Surrogate-model predictions

ZrN(100) on top of Sr<sub>3</sub>SnO(100) by surrogate r2SCAN+rVV10 → ideal work of separation (W<sub>sep</sub>) 1.25 J/m2
I4/mmm NbPd3(112) on P21/c MoO2(10-1) by surrogate r2SCAN+rVV10 → ideal work of separation (W<sub>sep</sub>) 2.45 J/m2